## zinc calcium telluride (Zn$_{4}$CaTe$_{5}$) [No. 82]
ML-r2SCAN+rVV10 results
mean phonon frequency: 123 cm-1

## LiF [Fm-3m]
ML-r²SCAN results
mean phonon frequency: 332 cm-1

## uranium thorium oxide (UThO$_{5}$) [No. 54]
ML-r2SCAN+U results
mean phonon frequency: 308 cm-1

## Ba$_{4}$O$_{10}$Si$_{3}$ [No. 1]
ML-r²SCAN results
mean phonon frequency: 389 cm-1